These notes report only estimates from a machine-learned model of what the named methods would give, not calculations or measurements. Some random noise has been added.

According to ML-estimated DFT-r2SCAN, the work of separation after relaxation for an overlayer of Ag (001) on rock salt-structured SrO (001) with Mn at 9.1 atoms per nm² at the buried interface (remark: not checked against measurements) equals 1.6 J/m².
System: the CuPd (110)/GeO2 (110) (rutile type) interface after the addition of 3.7e14 H atoms per square centimetre (remark: this method failed a lab check: a work of adhesion's change between two substrates); functional: ML-estimated r2SCAN+rVV10; work of separation: 1.1 J/m².
Estimated interfacial work of separation (both surfaces relaxed, impurity retained by the one that binds it more strongly) for Cu (001) on litharge-structured SnO (001) with a sheet density of 8.7e14 C atoms per cm² trapped beneath the film (remark: this method failed a lab check: a work of adhesion's change between two substrates) (ML-estimated r2SCAN+rVV10): 0.6 J/m².
Density functional theory with ML-estimated r2SCAN+rVV10 puts the work of separation for an overlayer of Ni (111) on TiO2 (101) (rutile type) with 8.0e14 atoms/cm² of O at the buried interface (remark: this method failed a lab check: a work of adhesion's change between two substrates) at 0.7 J/m².
With ML-estimated r2SCAN+rVV10, the relaxed work of adhesion for HfO2 (001) (tetragonal zirconia type) covered first with H at 10.5 atoms per nm² and then with Ta (110) (remark: this method failed a lab check: a work of adhesion's change between two substrates) is about 1.29 J/m².
With ML-estimated DFT-r2SCAN, the relaxed work of separation for an overlayer of Co (0001) on HfO2 (111) (baddeleyite type) with 2/3 ML of Cl at the buried interface (remark: not checked against measurements) is about 0.5 J/m².
Method: ML-estimated DFT-r2SCAN; property: relaxed interfacial work of separation; structure: TaN-terminated TaN (11-21) (ε-TaN type) covered first with a sheet density of 1.1e15 Ti atoms per cm² and then with Tl (0001) (remark: not checked against measurements); value: 2.0 J/m².
The ML-estimated r2SCAN+rVV10 relaxed separation energy per unit area for an interface holding H at 0.83 monolayer coverage between Al (111) and molybdenum disilicide-structured MoSi2 (101) (remark: this method has passed no lab check, and failed one on pairs that react) is 1.0 J/m².
The ML-estimated DFT-r2SCAN relaxed film-substrate work of separation for the interface between Al (001) and B-terminated aluminium diboride-structured AlB2 (0001) containing a sheet density of 1.3e15 Zr atoms per cm² (remark: not checked against measurements) is 3.23 J/m².
In this work, the relaxed film-substrate work of separation for TiN (001) in contact with TiSi2 (111) (C49 type) across an interface containing 10.2 P atoms per square nanometre (remark: this method has passed no lab check, and failed one on pairs that react) at the ML-estimated r2SCAN+rVV10 level is 1.2 J/m².
For a layer of Sb (0001) on a substrate of S-terminated 211 MAX-structured Ti2SC (0001) with H at 1.43 monolayer coverage sandwiched between them (remark: this method has passed no lab check, and failed one on pairs that react), ML-estimated r2SCAN+rVV10 gives the work of separation (relaxed separated slabs minus the joined interface, per unit area, with the impurity on its preferred side) as 0.2 J/m².
The entry for Cu (111) on molybdenum disilicide-structured WSi2 (001) with 0.60 ML of C between them (remark: this method has passed no lab check, and failed one on pairs that react) records the ML-estimated r2SCAN+rVV10 relaxed interfacial work of separation as 1.8 J/m².
Q: What is the ML-estimated r2SCAN+rVV10 relaxed work of adhesion for Cu (001) deposited over C impurities at 1.2e15 cm⁻² on HfO2 (110) (polar orthorhombic hafnia type) (remark: this method failed a lab check: a work of adhesion's change between two substrates)? A: about 0.9 J/m².
